# Values estimated by a neural network for real and hypothetical materials (not simulated directly)

We ran ML-r²SCAN on the (30-31) surface of W3Te4Se2 in P-6m2 and found that its surface energy is 0.71 J/m^2.